Task: estimate the ML-r²SCAN+rVV10 result for hexagonal C (0001) on a Cr₃C₂ (001) substrate (remark: this method failed a lab check).
Answer: work of separation (WoS) 1.06 J m⁻²

Q: What does ML-r²SCAN+rVV10 give for tetragonal MoO₂ (101) on a MgMoN₂ (101̄0) substrate, coincidence cell 2 (remark: this method failed a lab check)?
A: The work of separation (WoS) is 1.89 J m⁻².